Surrogate-model predictions

HfZrO4 [Pc], nearest-neighbour configuration of substitutional As on the Zr site and one Ge atom in place of a host Zr atom, an ordered alloy by ML-predicted HSE06 => binding energy (positive if they attract) (As_Zr(-1) + Ge_Zr(-2) → As_Zr–Ge_Zr(-3)) 0.15 eV
zinc-blende GaP, V_Ga-Na_i pair by surrogate HSE06 (remark: shallow levels aren't counted) => energy of the -1/-2 transition above the valence band top 0.46 eV
bulk hexagonal BN, P on N's site next to interstitial H by estimated HSE06 => binding energy at E_F = the conduction band's bottom 0.67 eV
wurtzite GaN [P63mc], Na_Ga substitutional defect directly beside Ni substituting for Ga by surrogate HSE06 (remark: shallow levels aren't counted) => +1/0 ionization level above the VBM 0.2 eV
zinc-blende GaSb, Te at a Sb site next to substitutional Zr on the Ga sublattice by surrogate HSE06 => binding energy of the pair in charge state +2 -0.18 eV
2H-WS2 [P63/mmc], I_S-S_W complex by ML-predicted HSE06 => binding energy (attraction positive) for I_S(+1) + S_W(0) → I_S–S_W(+1) 0.32 eV
monoclinic ZrO2 [P21/c], Ag_Zr-Sc_Zr pair by ML-estimated HSE06 => binding energy of the 0 complex 0.81 eV
diamond-cubic Ge [Fd-3m], As on Ge's site next to interstitial vanadium (V, which isn't a vacancy) by estimated DFT-HSE06 (remark: shallow levels aren't counted) => charge-state transition level (2+/1+) referenced to the VBM 0.3 eV